A fitted model's guesses for known or invented materials.

ML-r2SCAN with hybrid band edges run on 4H-SiC channel with a Zr₀.₈Be₀.₂O₁.₈ dielectric (remark: a learned potential made the glass; this method failed a lab check) finished: ΔEc (Zr₀.₈Be₀.₂O₁.₈ minus 4H-SiC) = 0.5 eV
an ML model of the study of adsorption in HSE06 (starting from r2SCAN's structures) run on tetragonal AgInCr₂(102) surface (I4̄2d) finished: energy of adsorption of CO from the Heyd–Scuseria–Ernzerhof (HSE06) functional = -1.3 eV
an ML model of the study of adsorption in HSE06+D4 (starting from r2SCAN's structures) run on Sc4N3 (R-3m), (0001) surface finished: OH adsorption energy (HSE06+D4) = -3.3 eV
ML-r2SCAN+rVV10 run on C12H18N8O2 (P-1) finished: hole effective mass mh* = 7 m_e
ML-r2SCAN with HSE06's shift run on Al₂O₃-ZrO₂-PbO glass (molar ratio 37.9:49.7:12.4) (remark: a learned potential made the glass; this method failed a lab check) finished: predicted E_Tauc = 4.8 eV
ML-r²SCAN run on cubic MgCuF₆ (Fm3̄m) (remark: without LO-TO splitting) finished: highest-frequency Γ mode without LO–TO splitting = 610 cm⁻¹
ML-r²SCAN run on trigonal Sr₆N₃Cl₂F(101̄2) surface (P3̄m1) finished: VBM depth below vacuum = 2.6 eV
ML-r2SCAN with HSE06's shift run on amorphous As42La34Bi24 oxide (remark: a learned potential made the glass; this method failed a lab check) finished: predicted E_Tauc = 4.2 eV
ML-r2SCAN+rVV10 run on Y3SnS6 (P21/m) finished: ΔEf = -1.9 eV atom⁻¹
ML-r2SCAN+rVV10 run on FeB-type HfSi (111)–Nb (110) interface (remark: this method failed a lab check) finished: ideal work of separation = 3.9 J m⁻²
ML-HSE06+D3 run on orthorhombic BC (Pbam) finished: ΔEf = 0.0 eV atom⁻¹
ML-r2SCAN+rVV10 run on MgSr5O6 (C2/m) finished: predicted band gap = 3.8 eV
ML-r2SCAN+rVV10 with HSE06 band edges run on CuPd(110) on SiC(110) (zinc blende structure) finished: electron Schottky barrier = 0.8 eV
ML-r2SCAN with HSE06 band edges run on Y₂Au deposited on InP (100) (remark: this method failed a lab check) finished: electron Schottky barrier = 0.0 eV
ML-r2SCAN+rVV10 run on cubic Y₆ScSe₈ (Fm3̄m) finished: predicted band gap = 0.0 eV
ML-G0W0 with spin-orbit coupling run on Tb2TeSe2 (R-3m) (remark: 4f levels left out) finished: predicted band gap = 2.4 eV